Surrogate-model predictions for materials that may not exist (not simulated directly).

We ran ML-r2SCAN meta-GGA on amorphous SiO2/HfO2 with an oxide layer of 50% Ag and 50% Hg (remark: a learned potential made the glass; this method failed a lab check; the HfO2 is largely crystalline) and found that its threshold voltage shift ΔVth is -0.84 V.
When a-SiO2/a-HfO2 (oxide layer: 75% Pm + 25% Mg) is calculated with ML-r2SCAN meta-GGA (remark: a learned potential made the glass; this method failed a lab check; the HfO2 is largely crystalline), the threshold voltage shift ΔVth is -0.52 V.
When a-SiO2/a-HfO2 (oxide layer: 75% Rb + 25% P) is calculated with ML-r2SCAN meta-GGA (remark: a learned potential made the glass; this method failed a lab check; the HfO2 is largely crystalline), the threshold voltage shift ΔVth is -1.68 V.
We ran ML-r2SCAN meta-GGA on a-SiO2/a-HfO2 (oxide layer: 75% Sn + 25% Pr) (remark: a learned potential made the glass; this method failed a lab check; the HfO2 is largely crystalline) and found that its threshold voltage shift ΔVth is -0.18 V.
When amorphous SiO2/HfO2 with an oxide layer of 75% Ga and 25% Tc is calculated with ML-r2SCAN meta-GGA (remark: a learned potential made the glass; this method failed a lab check; the HfO2 is largely crystalline), the threshold voltage shift ΔVth is 0.02 V.
We ran ML-r2SCAN meta-GGA on amorphous SiO2/HfO2 with an oxide layer of 75% Ag and 25% Sr (remark: a learned potential made the glass; this method failed a lab check; the HfO2 is largely crystalline) and found that its threshold voltage shift ΔVth is -1.06 V.
We ran ML-r2SCAN meta-GGA on amorphous SiO2/HfO2 with an oxide layer of 50% Al and 50% Ba (remark: a learned potential made the glass; this method failed a lab check; the HfO2 is largely crystalline) and found that its threshold voltage shift ΔVth is -0.74 V.
We ran ML-r2SCAN meta-GGA on amorphous SiO2/HfO2 with an oxide layer of 75% Yb and 25% Mg (remark: a learned potential made the glass; this method failed a lab check; the HfO2 is largely crystalline) and found that its threshold voltage shift ΔVth is -0.29 V.
When amorphous SiO2/HfO2 with an oxide layer of 75% Th and 25% Sc is calculated with ML-r2SCAN meta-GGA (remark: a learned potential made the glass; this method failed a lab check; the HfO2 is largely crystalline), the threshold voltage shift ΔVth is -0.34 V.
We ran ML-r2SCAN meta-GGA on the a-SiO2/a-HfO2 interface with PmO_x interlayer (Pm dose 10.9×10¹⁴ cm⁻²) (remark: a learned potential made the glass; this method failed a lab check; the HfO2 is largely crystalline) and found that its threshold voltage shift ΔVth is -0.55 V.
When a-SiO2/a-HfO2 (oxide layer: 50% Ag + 50% P) is calculated with ML-r2SCAN meta-GGA (remark: a learned potential made the glass; this method failed a lab check; the HfO2 is largely crystalline), the threshold voltage shift ΔVth is -0.86 V.
When amorphous SiO2/HfO2 with an oxide layer of 50% Nb and 50% Tb is calculated with ML-r2SCAN meta-GGA (remark: a learned potential made the glass; this method failed a lab check; the HfO2 is largely crystalline), the threshold voltage shift ΔVth is -0.19 V.